# Surrogate-model predictions for possibly hypothetical materials

Formula	Functional	Equilibrium interface separation d_eq [Å]
Hf(0001) deposited on NiGe(210)	ML-r2SCAN+rVV10	1.8
K(110) deposited on Si-terminated Mo5Si3(110)	ML-r2SCAN+rVV10	2.4
TiN(001) on C-ended MoC(0001) (tungsten carbide structure)	ML-r2SCAN+rVV10	1.8
Ru(0001) deposited on Ta2B(101)	ML-r2SCAN+rVV10	1.9
Ni(111) deposited on SrMoO3(110)	ML-r2SCAN+rVV10	1.5
Re(0001) deposited on O-terminated PtCoO2(0001)	ML-r2SCAN+rVV10	1.9
Ba(110) on LaScO3(100) (orthorhombic perovskite structure)	ML-r2SCAN+rVV10	2.1
Y(0001) deposited on MoSi2(101)	ML-r2SCAN+rVV10	1.9
Hf(0001) deposited on YAlO3(001)	ML-r2SCAN+rVV10	1.4
Co(0001) deposited on Ta-terminated Ta2N(0001)	ML-r2SCAN+rVV10	2.1
Cd(0001) on MoO2(−101) (tugarinovite structure)	ML-r2SCAN+rVV10	2.4
Sr(111) deposited on CaF2(110)	ML-r2SCAN+rVV10	2.4
Cr(110) deposited on TiSi-terminated Ti5Si3(0001)	ML-r2SCAN+rVV10	2.0
La(001) deposited on Sn-terminated Zr2SnC(0001)	ML-r2SCAN+rVV10	2.6
TiN(001) deposited on SrMoO4(001)	ML-r2SCAN+rVV10	2.1
CuPd(110) deposited on NbSi2(11−21)	ML-r2SCAN+rVV10	1.8